Neural-network predictions

## C12H12N2O2S2 in P21/c
ML-r2SCAN+rVV10 results
hole mass: 6.2 m_e

## C₉H₁₄S₂O₆ in P2₁, monoclinic
ML-r2SCAN+rVV10 results
hole mass: 10.3 m_e